# Machine-learning estimates for known or invented materials

According to ML-r²SCAN+rVV10, glassy Y0.44Al0.3Si0.16La0.1O1.58 (remark: a learned potential made the glass) has a density of 4.40 g/cm³. According to ML-r²SCAN+rVV10, glassy Si0.78Ti0.16W0.06OxNy (N/(N+O) = 0.22) (remark: a learned potential made the glass) has a density of 2.99 g/cm³. According to ML-r²SCAN+rVV10, glassy Ta0.73W0.15Ba0.12O2.395 (remark: a learned potential made the glass) has a density of 6.99 g/cm³. At the ML-r²SCAN+rVV10 level, amorphous Si43P36La16Ca5 oxide (remark: a learned potential made the glass) shows a density of 3.09 g/cm³. According to ML-r²SCAN+rVV10, glassy Hf0.82Si0.18OxNy (N/(N+O) = 0.5) (remark: a learned potential made the glass) has a density of 8.97 g/cm³. At the ML-r²SCAN+rVV10 level, glassy Zn0.82Hf0.18O1.18 (remark: a learned potential made the glass) shows a density of 6.50 g/cm³. At the ML-r²SCAN+rVV10 level, glassy Ge9Se70Si21 (remark: a learned potential made the glass) shows a density of 3.54 g/cm³. According to ML-DFT-r2SCAN, amorphous W79B16N5 (remark: a learned potential made the glass) has a density of 16.65 g/cm³. At the ML-r²SCAN+rVV10 level, glassy Sb27Se29Te44 (remark: a learned potential made the glass) shows a density of 5.58 g/cm³. At the ML-r²SCAN+rVV10 level, 43.9In2O3-44.6GeO2-11.5WO3 glass (mol%) (remark: a learned potential made the glass) shows a density of 6.16 g/cm³. At the ML-r²SCAN+rVV10 level, glassy Si0.93Ge0.07O2 (remark: a learned potential made the glass) shows a density of 2.31 g/cm³. According to ML-r²SCAN+rVV10, amorphous Hf58Ni42 oxide (remark: a learned potential made the glass) has a density of 8.57 g/cm³. According to ML-DFT-r2SCAN, non-crystalline B13Si13Ti20Zr54 (remark: a learned potential made the glass) has a density of 5.71 g/cm³. At the ML-r²SCAN+rVV10 level, glassy Ge36La17S17Sb30 (remark: a learned potential made the glass) shows a density of 5.54 g/cm³. According to ML-r²SCAN+rVV10, glassy Sn0.52Si0.37Zn0.11O1.89 (remark: a learned potential made the glass) has a density of 4.79 g/cm³. At the ML-r²SCAN+rVV10 level, glassy Al0.83La0.1Hf0.07O1.535 (remark: a learned potential made the glass) shows a density of 4.15 g/cm³. At the ML-r²SCAN+rVV10 level, amorphous Hf41P30Si29 oxide (remark: a learned potential made the glass) shows a density of 4.75 g/cm³. At the ML-r²SCAN+rVV10 level, glassy In46Sb19Te35 (remark: a learned potential made the glass) shows a density of 6.13 g/cm³. According to ML-r²SCAN+rVV10, amorphous Hf58Nb42 oxide (remark: a learned potential made the glass) has a density of 7.11 g/cm³. According to ML-DFT-r2SCAN, non-crystalline Nb12Ni71Si17 (remark: a learned potential made the glass) has a density of 8.25 g/cm³. According to ML-r²SCAN+rVV10, glassy Ge13S36Se51 (remark: a learned potential made the glass) has a density of 3.44 g/cm³. According to ML-DFT-r2SCAN, non-crystalline Fe16Ni17Ti32Zr35 (remark: a learned potential made the glass) has a density of 6.47 g/cm³. According to ML-r²SCAN+rVV10, glassy Ge13In27Sb18Te42 (remark: a learned potential made the glass) has a density of 5.92 g/cm³. According to ML-DFT-r2SCAN, non-crystalline Co82Cr4Zr14 (remark: a learned potential made the glass) has a density of 8.39 g/cm³.